Estimates for ideal, clean interfaces

| crystal | theory | remark | work of separation W_sep [J/m²] |
|---|---|---|---|
| hexagonal MgB2(10-11)/hexagonal Ho(10-10) stack | ML-estimated r2SCAN+rVV10 | - | 2.8 |
| hexagonal NdGa2(0001)/rhombohedral CdCl2(0001) stack | ML-estimated r2SCAN+rVV10 | this method failed a lab check: work of separation | 1.1 |
| hexagonal AuSn(10-11)/tetragonal PtS(001) stack | ML-estimated r2SCAN+rVV10 | this method failed a lab check: work of separation | 1.1 |
| Cu3Au-type PaIr3(100)/fcc Pt(111) stack | ML-estimated r2SCAN+rVV10 | - | 4.8 |
| tetragonal Ba2Nb5O9(001)/cubic SrCl2(110) stack | ML-estimated r2SCAN+rVV10 | this method failed a lab check: work of separation | 0.7 |
| fcc Cu(111)/tetragonal Zr5Te4(100) stack | ML-estimated r2SCAN+rVV10 | - | 1.1 |
| hexagonal Hf(0001)/TiO2(112) [I4_1/amd] stack | ML-estimated r2SCAN+rVV10 | this method failed a lab check: work of separation | 3.1 |
| cubic Sc3InN(111)/cubic HoTl(111) stack | ML-estimated r2SCAN+rVV10 | - | 2.4 |